# Machine-learning estimates for known or invented materials (not calculations)

[ML-r2SCAN+rVV10] TiSnAs (space group P4/nmm): energy of formation = -0.54 eV/atom
[ML-r2SCAN] Ti₅Mn₃Si₄B₄ (space group I4/mcm): bulk modulus = 188 GPa